Machine-learning estimates, not calculations

formula; functional; remark; W_sep [J/m^2]
TiAl(101) on MgF2(110) (rutile structure); estimated r²SCAN+rVV10; this method failed a lab check: a work of adhesion's change between two substrates; 0.7
K(111) (Im-3m) on LuS(100) (Fm-3m); estimated r²SCAN+rVV10; -; 0.3
Cmcm FeAl6(001) on Pmn21 Cu2CdSiS4(010); estimated r²SCAN+rVV10; this method failed a lab check: work of separation; 1.3
BaI2(001) (Pnma) on OsAs2(010) (Pnnm); estimated r²SCAN+rVV10; -; 0.5
Ce(001) on a Mo2C(101) substrate; estimated r²SCAN+rVV10; this method has passed no lab check, and failed one on pairs that react; 4
In(101) on a polar orthorhombic hafnia-structured HfO2(210) substrate; estimated r²SCAN+rVV10; this method failed a lab check: a work of adhesion's change between two substrates; 0.8
P-62m Pd2Ge(11-21) on P63/mmc Zr2InN(0001); estimated r²SCAN+rVV10; -; 3.9
Fm-3m TiN(100) on Pm-3m HoMg(100); estimated r²SCAN+rVV10; -; 2